Estimated by a model fitted to DFT

Q: What does ML-predicted r2SCAN+rVV10 give for I4/mmm In(001) on Fm-3m ScN(100) (remark: this method failed a lab check: work of separation)?
A: The work of separation is 0.9 J m-2.

Q: What does ML-predicted r2SCAN+rVV10 give for TiS3(001) [P2_1/m] on RbAlF4(100) [P4/mbm]?
A: The work of separation is 0.2 J m-2.

Task: estimate the ML-predicted r2SCAN+rVV10 result for TiIr3(110) [Pm-3m] on PdCu3(100) [Pm-3m].
Answer: work of separation 3.9 J m-2

Task: estimate the ML-predicted r2SCAN+rVV10 result for AlB2(0001) [P6/mmm] on Sr3BiN(110) [Pm-3m] (remark: this method failed a lab check: work of separation).
Answer: work of separation 1.3 J m-2

Q: What does ML-predicted r2SCAN+rVV10 give for CsHgF3(100) [Pm-3m] on MgO(100) [Fm-3m]?
A: The work of separation is 1 J m-2.

Q: What does ML-predicted r2SCAN+rVV10 give for ZrS2(0001) [P-3m1] on AlGaN2(100) [Pmc2_1] [wurtzite (11-20)]?
A: The work of separation is 0.4 J m-2.

Task: estimate the ML-predicted r2SCAN+rVV10 result for Ba2NF(0001) [R-3m] on Si(111) [Fd-3m].
Answer: work of separation 1.6 J m-2

Task: estimate the ML-predicted r2SCAN+rVV10 result for BaZrO3(100) [Pm-3m] on BiOI(001) [P4/nmm].
Answer: work of separation 0.4 J m-2

Task: estimate the ML-predicted r2SCAN+rVV10 result for VN(100) [Fm-3m] on ZrO2(110) [P2_1/c] (remark: this method failed a lab check: work of separation).
Answer: work of separation 1.4 J m-2

Q: What does ML-predicted r2SCAN+rVV10 give for Rh2S3(001) [Pbcn] on ZnGa2O4(110) [Fd-3m]?
A: The work of separation is 1.3 J m-2.

Task: estimate the ML-predicted r2SCAN+rVV10 result for LaNi2(110) [Fd-3m] on Nb3Au(110) [Pm-3n].
Answer: work of separation 4.3 J m-2

Q: What does ML-predicted r2SCAN+rVV10 give for WC(10-10) [P-6m2] on HfZrO4(110) [P-1] [baddeleyite (110)] (remark: this method failed a lab check: work of separation)?
A: The work of separation is 1.5 J m-2.

Task: estimate the ML-predicted r2SCAN+rVV10 result for Cu(001) on W2B(101) (CuAl2 structure) (remark: this method has passed no lab check, and failed one on pairs that react).
Answer: work of separation 4 J m-2

Q: What does ML-predicted r2SCAN+rVV10 give for Pm-3m MgAg(110) on F-43m SiGe(110) (remark: this method failed a lab check: work of separation)?
A: The work of separation is 2 J m-2.

Q: What does ML-predicted r2SCAN+rVV10 give for BaSe3(100) [P-42_1m] on Li2CeP2(10-11) [P-3m1]?
A: The work of separation is 0.8 J m-2.

Task: estimate the ML-predicted r2SCAN+rVV10 result for HoMg(100) [Pm-3m] on LaGaO3(100) [Pnma] (remark: this method failed a lab check: work of separation).
Answer: work of separation 2.7 J m-2

Q: What does ML-predicted r2SCAN+rVV10 give for SrTl(110) [Pm-3m] on SrF2(111) [Fm-3m] (remark: this method failed a lab check: work of separation)?
A: The work of separation is 0.5 J m-2.

Task: estimate the ML-predicted r2SCAN+rVV10 result for CrB4(001) [Pnnm] on BaSiO3(001) [P2_12_12_1] (remark: this method failed a lab check: work of separation).
Answer: work of separation 1.4 J m-2

Q: What does ML-predicted r2SCAN+rVV10 give for Pm-3m NbIr3(100) on F-43m ScPdSb(100) (remark: this method failed a lab check: work of separation)?
A: The work of separation is 3.5 J m-2.

Task: estimate the ML-predicted r2SCAN+rVV10 result for RbN3(112) [I4/mcm] on InGaAs2(001) [P-4m2] [zincblende (100)].
Answer: work of separation 0.5 J m-2

Q: What does ML-predicted r2SCAN+rVV10 give for Fe(100) [Im-3m] on Nb3Al2C(100) [P4_132]?
A: The work of separation is 3.7 J m-2.

Q: What does ML-predicted r2SCAN+rVV10 give for Bi2GeO5(100) [Cmc2_1] on ZrO2(100) [P4_2/nmc]?
A: The work of separation is 1.8 J m-2.

Q: What does ML-predicted r2SCAN+rVV10 give for P63/mmc YSF(0001) on P63/mmc TlInS2(0001)?
A: The work of separation is 0.4 J m-2.

Q: What does ML-predicted r2SCAN+rVV10 give for P-3m1 Sm2O2S(0001) on R-3m RbHoO2(10-11)?
A: The work of separation is 0.6 J m-2.